ML-DFT-r2SCAN gives V4C3Sn [Pbcm] a resistivity at 300 K of 53 μΩ cm. ML-PBEsol + spin-orbit coupling predicts that Au2SbSn [P4/mmm] has a resistivity at 300 K of 12 μΩ cm. ML-DFT-r2SCAN predicts that Rh4SnZr3 [Pm] has a resistivity at 300 K of 66 μΩ cm. ML-DFT-r2SCAN predicts that NSc2Zr [Cmmm] has a resistivity at 300 K of 33 μΩ cm. ML-DFT-PBEsol predicts that Sb3Th5 [P4/nmm] has a resistivity at 300 K of 27 μΩ cm. ML-DFT-r2SCAN gives As3BIn2Tc6Ti3 [R3m] a resistivity at 300 K of 103 μΩ cm. ML-DFT-r2SCAN predicts that C8La [P6/mmm] has a resistivity at 300 K of 12 μΩ cm. ML-DFT-r2SCAN predicts that ordered Hf0.5Zr1.5N [P4/mmm] has a resistivity at 300 K of 38 μΩ cm. ML-DFT-r2SCAN predicts that AsCoGa [F-43m] has a resistivity at 300 K of 23 μΩ cm. ML-PBEsol + spin-orbit coupling gives MgPtSr [P-6m2] a resistivity at 300 K of 13 μΩ cm. ML-DFT-r2SCAN predicts that Nb2Al7GeN8 [Fm-3m] has a resistivity at 300 K of 49 μΩ cm. ML-DFT-r2SCAN predicts that GaZr4N2S [P-6m2] has a resistivity at 300 K of 44 μΩ cm.